Estimated by a model fitted to DFT

ML-predicted r2SCAN+rVV10 predicts that the W (110)/Sb₂O₃ (100) interface (remark: this method failed a lab check: a work of adhesion's change between two substrates) has a W_sep of 0.88 J m-2.
ML-predicted r2SCAN+rVV10 gives PdCu₃ (110) on top of RuP₂ (001) (remark: this method failed a lab check: work of separation) a W_sep of 2.93 J m-2.
ML-predicted r2SCAN+rVV10 predicts that Ti (0001) on top of PtAl (110) has a W_sep of 4.61 J m-2.
ML-predicted r2SCAN+rVV10 predicts that MnSb (101̄0) on top of cubic ZrO₂ (110) (remark: this method failed a lab check: work of separation) has a W_sep of 0.7 J m-2.
ML-predicted r2SCAN+rVV10 gives Pm-3n Mo3Si(110) on Pnma Sr3SiO(100) (remark: this method failed a lab check: work of separation) a W_sep of 2.37 J m-2.
ML-predicted r2SCAN+rVV10 gives ZrPtGe (100) on top of Co₂MnGe (100) a W_sep of 4.51 J m-2.
ML-predicted r2SCAN+rVV10 predicts that FePt (001) on top of Sr₃V₂O₈ (011̄2) (remark: this method failed a lab check: work of separation) has a W_sep of 1.02 J m-2.
ML-predicted r2SCAN+rVV10 predicts that MgAu (111) on top of KPrTe₂ (0001) (remark: this method failed a lab check: work of separation) has a W_sep of 0.55 J m-2.
ML-predicted r2SCAN+rVV10 predicts that C2/m NbSb2(10-1) on P21/c MoO2(010) has a W_sep of 0.7 J m-2.
ML-predicted r2SCAN+rVV10 predicts that In (110) on top of TiAl (001) has a W_sep of 2.99 J m-2.
ML-predicted r2SCAN+rVV10 predicts that ZnIn₂Se₄ (100) on top of hexagonal CuAlO₂ (101̄0) has a W_sep of 0.64 J m-2.
ML-predicted r2SCAN+rVV10 predicts that hexagonal NbN (101̄0) on top of MgI₂ (0001) (remark: this method failed a lab check: work of separation) has a W_sep of 0.27 J m-2.
ML-predicted r2SCAN+rVV10 predicts that Fe (110) on top of ZnCl₂ (100) (remark: this method failed a lab check: work of separation) has a W_sep of 1.07 J m-2.
ML-predicted r2SCAN+rVV10 gives Ir₂P (110) on top of Gd₂O₃ (110) (remark: this method failed a lab check: work of separation) a W_sep of 1.68 J m-2.
ML-predicted r2SCAN+rVV10 gives BP (110) on top of CaZrO₃ (100) a W_sep of 1.78 J m-2.
ML-predicted r2SCAN+rVV10 predicts that PdTe (101̄0) on top of PdSi (101) has a W_sep of 1.19 J m-2.
ML-predicted r2SCAN+rVV10 predicts that Nb₄AlC₃ (0001) on top of LaMg₂ (111) has a W_sep of 3.03 J m-2.
ML-predicted r2SCAN+rVV10 predicts that ZrRu (100) on top of HfSi₂ (001) has a W_sep of 4.55 J m-2.
ML-predicted r2SCAN+rVV10 gives Zr(0001) on MoB(112) (α-MoB structure) (remark: this method has passed no lab check, and failed one on pairs that react) a W_sep of 4.38 J m-2.
ML-predicted r2SCAN+rVV10 predicts that MgAg (111) on top of AgBr (100) (remark: this method failed a lab check: work of separation) has a W_sep of 1.49 J m-2.
ML-predicted r2SCAN+rVV10 predicts that ScSi (010) on top of Ag₂F (101̄0) has a W_sep of 2.65 J m-2.
ML-predicted r2SCAN+rVV10 predicts that IrO₂ (110) on top of TlI (010) (remark: this method failed a lab check: work of separation) has a W_sep of 1.01 J m-2.
ML-predicted r2SCAN+rVV10 gives TaAs₂ (201̄) on top of La₂O₂Te (101) (remark: this method failed a lab check: work of separation) a W_sep of 0.79 J m-2.
ML-predicted r2SCAN+rVV10 predicts that CaZn₂As₂ (0001) on top of Ba₂ZrS₄ (001) has a W_sep of 0.72 J m-2.
ML-predicted r2SCAN+rVV10 gives LuIr₂ (111) on top of NaI (100) (remark: this method failed a lab check: work of separation) a W_sep of 0.87 J m-2.
ML-predicted r2SCAN+rVV10 gives P-3m1 TiS2(0001) on P-3m1 SrZn2P2(0001) a W_sep of 0.53 J m-2.
ML-predicted r2SCAN+rVV10 gives I4/mcm Nb5Si3(110) on Pm-3m SrTl(111) a W_sep of 2.13 J m-2.
ML-predicted r2SCAN+rVV10 gives ScPt₃ (110) on top of YGe₃ (010) a W_sep of 4.43 J m-2.
ML-predicted r2SCAN+rVV10 predicts that ScS (100) on top of MgAu (110) has a W_sep of 1.03 J m-2.
ML-predicted r2SCAN+rVV10 gives Sr₃Ti₂O₇ (001) on top of AlP (100) a W_sep of 1.71 J m-2.
ML-predicted r2SCAN+rVV10 predicts that Im-3m Cr(110) on P-1 Mg2V2O7(010) (remark: this method failed a lab check: work of separation) has a W_sep of 2.46 J m-2.
ML-predicted r2SCAN+rVV10 predicts that TaAs₂ (101̄) on top of HfTe₂ (0001) has a W_sep of 0.31 J m-2.